Crystal; Functional; Remark; Conduction band offset (second layer relative to the first layer) [eV]
interface of AgTaO3 with KNbO3 grown on KTaO3(001); an ML model of a dielectric-dependent hybrid + SOC; this method failed a lab check; -0.78